Pt2CuS4 (space group P2/m, No. 10), calculated at 300 K
functional: ML-DFT (r2SCAN)
median free path of the heat carriers: 123 nm

Bi2Te3 (space group I4/mmm, No. 139), calculated at 300 K
functional: ML-r2SCAN+rVV10
median free path of the heat carriers: 17.0 nm

RuBi2O5 (space group Pnma, No. 62), calculated at 300 K
functional: ML-r2SCAN+rVV10
median free path of the heat carriers: 15.9 nm

Nd2Si2S7 (space group Fd-3m, No. 227), calculated at 300 K
functional: ML-DFT (r2SCAN)
median free path of the heat carriers: 38 nm

CuBe(PO4)F (space group Cc), at 300 K
functional: ML-DFT (r2SCAN)
median free path of the heat carriers: 34.7 nm

In4CdSb4Te (space group R3m, No. 160), calculated at 300 K
functional: ML-r2SCAN+rVV10
median free path of the heat carriers: 133 nm

Bi3FeSc3AcB8O24 (space group Pm, No. 6), calculated at 300 K
functional: ML-r2SCAN+U
median free path of the heat carriers: 14.9 nm

Co2CdSbO6 (space group R3, No. 146), calculated at 300 K
functional: ML-r2SCAN+U
median free path of the heat carriers: 75 nm

Cd2MgS3 (space group Cc, No. 9), calculated at 300 K
functional: ML-r2SCAN+rVV10
median free path of the heat carriers: 159 nm

SnAlLi (space group F-43m, No. 216), calculated at 300 K
functional: ML-DFT (r2SCAN)
median free path of the heat carriers: 102 nm

HfCu2F8 (space group C2/m, No. 12), calculated at 300 K
functional: ML-DFT (r2SCAN)
median free path of the heat carriers: 5.7 nm

MoInO3 (space group Pnma, No. 62), calculated at 300 K
functional: ML-r2SCAN+U
median free path of the heat carriers: 2.70 nm

B4P6N12Te (space group I-43m, No. 217), calculated at 300 K
functional: ML-DFT (r2SCAN)
median free path of the heat carriers: 194 nm

Ga4Hf3Er6SrS22 (space group R3, No. 146), calculated at 300 K
functional: ML-DFT (r2SCAN)
median free path of the heat carriers: 40 nm

AsFe(PO4)(OH) (space group P-1), at 300 K
functional: ML-r2SCAN+U
median free path of the heat carriers: 28.8 nm

Cs2GeAs2 (space group Ibam, No. 72), calculated at 300 K
functional: ML-r2SCAN+rVV10
median free path of the heat carriers: 10.9 nm

GeSnF6 (space group R-3), at 300 K
functional: ML-r2SCAN+U
median free path of the heat carriers: 2.35 nm

W2Ba3O9 (space group R-3c, No. 167), calculated at 300 K
functional: ML-DFT (r2SCAN)
median free path of the heat carriers: 6.8 nm

LiMnAsO4 (space group Pnma), at 300 K
functional: ML-r2SCAN+U
median free path of the heat carriers: 12.6 nm

CsNbO3 (space group R-3), at 300 K
functional: ML-DFT (r2SCAN)
median free path of the heat carriers: 8.8 nm

Ra2BaNb2O8 (space group C2/c), at 300 K
functional: ML-DFT (r2SCAN)
median free path of the heat carriers: 7.4 nm

Ag2WO6Se (space group C2/c, No. 15), calculated at 300 K
functional: ML-DFT (r2SCAN)
median free path of the heat carriers: 4.5 nm

Ga7Se10 (space group R32, No. 155), calculated at 300 K
functional: ML-DFT (r2SCAN)
median free path of the heat carriers: 123 nm

InBiBa2Te5 (space group Cmc2_1, No. 36), calculated at 300 K
functional: ML-r2SCAN+rVV10
median free path of the heat carriers: 16.7 nm

Sr3BiO3Cl3 (space group Pnma), at 300 K
functional: ML-DFT (r2SCAN)
median free path of the heat carriers: 11.4 nm

SnNa2As2 (space group Ibam, No. 72), calculated at 300 K
functional: ML-r2SCAN+rVV10
median free path of the heat carriers: 8.1 nm

LiScTiS4 (space group Imma), at 300 K
functional: ML-DFT (r2SCAN)
median free path of the heat carriers: 42 nm

FeMnS2 (space group I-42d, No. 122), calculated at 300 K
functional: ML-DFT (r2SCAN)
median free path of the heat carriers: 99 nm

BiSb3Te6 (space group Cm, No. 8), calculated at 300 K
functional: ML-r2SCAN+rVV10
median free path of the heat carriers: 23.3 nm

NbAg3Te3S (space group R3m, No. 160), calculated at 300 K
functional: ML-r2SCAN+rVV10
median free path of the heat carriers: 79 nm

Na2RbBO3 (space group Pmmn, No. 59), calculated at 300 K
functional: ML-DFT (r2SCAN)
median free path of the heat carriers: 9.4 nm

YF3 (space group C2), at 300 K
functional: ML-DFT (r2SCAN)
median free path of the heat carriers: 8.4 nm